{"compound": "Sc4HfMn2Ni", "space_group": "R-3m", "method": "ML-r2SCAN meta-GGA", "incompressibility [GPa]": 72}
{"compound": "IrTe2 contact to ML WSi2N4", "method": "ML-r2SCAN+rVV10", "unrelaxed W_sep [J/m2]": 0.29}